Read every value below as a machine-learned estimate of what the stated method would give, not as a calculation or measurement. Some random noise has been added.

The ML-HSE value of the binding energy for neutral defects (positive if bound) for bromine replacing selenium neighboring titanium replacing tungsten in 2H-tungsten(IV) selenide (P63/mmc, hexagonal) is 1.9 eV.
The ML-HSE prediction for the binding energy (positive if they attract) (between neutral defects) of W at an interstitial site complexed with As-site S (W_{i}–S_{As}) in zinc blende aluminium arsenide (F-43m, cubic) is 0.0 eV.
For the vacancy–W complex (VN–WAl) in 2H-aluminum nitride, ML-HSE gives the E_bind for neutral defects (> 0 is attractive) as about 1.1 eV.
Going by ML-HSE, the binding energy (positive if they attract) (between neutral defects) for a cobalt interstitial defect neighboring a native titanium interstitial (Coᵢ–Tiᵢ) in antiferrodistortive STO should be 0.9 eV.
With ML-HSE, the pair binding energy for neutral pair from neutral constituents (positive = bound) for the complex formed by a carbon interstitial defect and a lithium interstitial defect in cubic Sc2O3 (Ia-3) is 2.9 eV.
Entry for Re on Ga's site next to interstitial Cu in β-Ga2O3 (C2/m): ML-HSE binding energy (positive if they attract) (between neutral defects) = 0.1 eV.
System: a Br substitutional on C neighboring a Nb substitutional on Si in 3C-SiC (F-43m); functional: ML-HSE; Eb for neutral pair from neutral constituents (positive means attraction): 0.25 eV.
Question: For the complex formed by P substituting for Sb and Si substituting for Sb in GaSb-I, what is the complex binding energy (energy released on pairing) for neutral pair from neutral constituents in ML-HSE? Answer: about -0.4 eV.
With ML-HSE, the binding energy E_b (neutral defects, energy cost of separating the pair) for the (Sb_O–Si_Ce) defect complex in ceria (CeO2) (Fm-3m) is 5.2 eV.
For substitutional As on the N site complexed with substitutional Si on the N site (As_N–Si_N) in c-BN, the ML-HSE binding energy of the complex for neutral defects (> 0 is attractive) is 1.5 eV.
Entry for fluorine replacing antimony complexed with arsenic replacing antimony in gallium antimonide-I: ML-HSE E_bind for neutral pair from neutral constituents (energy cost of separating the pair) = about 0.19 eV.
We consider P on Se's site next to interstitial Mn in 2H-WSe2 (P63/mmc), for which the ML-HSE E_bind for neutral defects (energy released on pairing) is 2.16 eV.
In ML-HSE, the pairing energy (neutral defects, positive = bound) associated with a complex of Sn-site Be and O-site As (BeSn–AsO) in α-stannous oxide is 0.8 eV.
The short answer is that the ML-HSE binding energy of the complex (neutral pair from neutral constituents, > 0 is attractive) for the Cl–Zn complex (Cl_Sb–Zn_i) in zinc-blende gallium(III) antimonide is 1.5 eV.
The short answer is that the ML-HSE E_bind for neutral pair from neutral constituents (positive means attraction) for Sb on S's site next to interstitial O in zinc-blende ZnS (F-43m) is 1.20 eV.
ML-HSE predicts the E_bind for neutral pair from neutral constituents (> 0 is attractive) for the (O(i) + N(O)) complex in baddeleyite (zirconia) to be about 1.16 eV.
For the O_Te-Sc_Cd complex in cadmium(II) telluride, the binding energy (neutral defects, positive means attraction) expected from ML-HSE is 1.41 eV.
